Predictions of a model fitted to DFT for possibly hypothetical materials:

Q: What does ML-r2SCAN+rVV10 give for SrLa₂Mg₇Sc₁₄S₃₂ (space group P1̄, no. 2)?
A: The Tr(κL)/3 of the isotopically pure material at 300 K (BTE, r2SCAN functional) is 2.31 W/mK.